Surrogate-model predictions

Calculations on a hexagonal Pt2Si3(0001)/orthorhombic Ti3B4(001) stack with estimated r2SCAN+rVV10 yield a work of interfacial separation of 3.63 J/m^2. With estimated r2SCAN+rVV10, we obtain for a tetragonal Ta2Se(001)/tetragonal SrHBr(001) stack (remark: this method failed a lab check: work of separation) a work of interfacial separation of 0.25 J/m^2. Calculations on R-3m NiCl2(0001) on F-43m InSb(111)A with estimated r2SCAN+rVV10 yield a work of interfacial separation of 0.28 J/m^2. Calculations on a cubic ScPt3(100)/rutile-type IrO2(110) stack with estimated r2SCAN+rVV10 yield a work of interfacial separation of 3.56 J/m^2. With estimated r2SCAN+rVV10, we obtain for a hexagonal Sc5Si3(10-10)/cubic Na2S(111) stack (remark: this method failed a lab check: work of separation) a work of interfacial separation of 0.92 J/m^2. With estimated r2SCAN+rVV10, we obtain for a cubic SrMg(100)/tetragonal V8N(100) stack a work of interfacial separation of 2.49 J/m^2. Calculations on a tetragonal MnIr(110)/rhombohedral Pd20Te7(11-20) stack with estimated r2SCAN+rVV10 yield a work of interfacial separation of 3.25 J/m^2. Calculations on an orthorhombic HfSi(001)/orthorhombic K2Se3(110) stack with estimated r2SCAN+rVV10 (remark: this method failed a lab check: work of separation) yield a work of interfacial separation of 1.2 J/m^2. With estimated r2SCAN+rVV10, we obtain for a fcc Cu(100)/rhombohedral InSe(0001) stack (remark: this method failed a lab check: work of separation) a work of interfacial separation of 0.78 J/m^2. With estimated r2SCAN+rVV10, we obtain for a tetragonal TiH2(112)/trigonal Si3N4(10-10) stack (remark: this method failed a lab check: work of separation) a work of interfacial separation of 2.26 J/m^2. Calculations on Immm Ti3B4(001) on P63/mmc Ti2GaN(10-10) with estimated r2SCAN+rVV10 yield a work of interfacial separation of 2.69 J/m^2. With estimated r2SCAN+rVV10, we obtain for C2/m TaSb2(001) on P-62m Pd2Ge(11-21) a work of interfacial separation of 2.67 J/m^2. Calculations on a bcc Cs(111)/hexagonal Li3P(10-10) stack with estimated r2SCAN+rVV10 (remark: this method failed a lab check: work of separation) yield a work of interfacial separation of 0.29 J/m^2. With estimated r2SCAN+rVV10, we obtain for I4/m Ti5Se4(100) on Fd-3m LaRu2(111) a work of interfacial separation of 1.57 J/m^2. Calculations on a MAX-phase Ti2GaN(0001)/orthorhombic YF3(010) stack with estimated r2SCAN+rVV10 (remark: this method failed a lab check: work of separation) yield a work of interfacial separation of 1 J/m^2. With estimated r2SCAN+rVV10, we obtain for a B2 LiTl(110)/orthorhombic Ni2Si(100) stack a work of interfacial separation of 2.11 J/m^2. Calculations on a monoclinic MoO2(10-1)/orthorhombic PtF4(100) stack with estimated r2SCAN+rVV10 (remark: this method failed a lab check: work of separation) yield a work of interfacial separation of 1.48 J/m^2. Calculations on a WC-type ZrTe(10-10)/hexagonal MoC(11-20) stack with estimated r2SCAN+rVV10 yield a work of interfacial separation of 1.25 J/m^2. With estimated r2SCAN+rVV10, we obtain for a cubic SrMg(100)/cubic ZrN(100) stack a work of interfacial separation of 1.54 J/m^2. Calculations on a hexagonal Ti(10-11)/orthorhombic Ca3VN3(001) stack with estimated r2SCAN+rVV10 (remark: this method failed a lab check: work of separation) yield a work of interfacial separation of 2.68 J/m^2. With estimated r2SCAN+rVV10, we obtain for a face-centered cubic Pd(110)/hexagonal MgB2(10-11) stack a work of interfacial separation of 3.72 J/m^2. With estimated r2SCAN+rVV10, we obtain for a tetragonal CaMoO4(001)/columbite-type CaNb2O6(010) stack a work of interfacial separation of 1.51 J/m^2. With estimated r2SCAN+rVV10, we obtain for a cubic V3Sb(110)/cubic BaNbO3(100) stack a work of interfacial separation of 3.81 J/m^2. Calculations on a tetragonal Sn(110)/tetragonal Ca3BN3(110) stack with estimated r2SCAN+rVV10 (remark: this method failed a lab check: work of separation) yield a work of interfacial separation of 0.94 J/m^2.